{"compound": "HfCa6O8", "space_group": "#225", "method": "ML-DFT (r2SCAN)", "effective mass of the electron polaron [m0]": 1.09}
{"compound": "SrYO4La", "space_group": "#62", "method": "ML-DFT (r2SCAN)", "effective mass of the electron polaron [m0]": 1.58}